{"compound": "film of crystalline HfWC2 on ZrO2", "method": "ML-DFT-r2SCAN", "remark": "a learned potential made the glass; this method failed a lab check", "effective work function [eV]": 3.90}
{"compound": "film of Nb2Se3(10-1) on Bi4Si3O12(110)", "method": "ML-r2SCAN+rVV10 with HSE06 band edges", "remark": "this method failed a lab check", "electron barrier [eV]": 2.06}
{"compound": "ZrCu2P2", "space_group": "Pnma", "system": "(101) slab", "method": "ML-r2SCAN+rVV10", "surface energy [J/m²]": 1.29}
{"compound": "ordered SrSe0.25Te0.75", "space_group": "Pm-3m", "method": "ML-DFT-HSE06", "estimated band gap [eV]": 2.56}
{"compound": "Hf2Pt2GaBi", "space_group": "I-42d", "system": "(110) surface", "method": "ML-vdW-DF3-opt2", "ionization energy [eV]": 4.10}
{"compound": "film of NiCa on ZrO2", "method": "ML-DFT-r2SCAN", "remark": "a learned potential made the glass; this method failed a lab check", "effective work function [eV]": 3.57}
{"compound": "NaAg2PSe4", "space_group": "I-42m", "method": "ML-r2SCAN+rVV10", "estimated band gap [eV]": 0.89}
{"compound": "CaMnZr2N4", "space_group": "Cmcm", "system": "neutral nitrogen vacancy defect (v_N), under nitrogen-rich conditions", "method": "ML-DFT-r2SCAN", "formation energy [eV]": 2.36}
{"compound": "MgSnAsP", "space_group": "P-1", "method": "ML-r2SCAN+rVV10", "electron effective mass [electron masses]": 0.143}
{"compound": "BaYNb2O3N3", "space_group": "P1", "method": "ML-DFT-HSE06", "electronic permittivity": 6.30}
{"compound": "LiPaN2", "space_group": "P2/m", "method": "ML-DFT-r2SCAN", "hole mass [m_e]": 1.07}
{"compound": "SrPtO3", "space_group": "C2/c", "system": "(111) slab", "method": "ML-DFT-r2SCAN", "adsorption energy of H by r2SCAN [eV]": -1.70}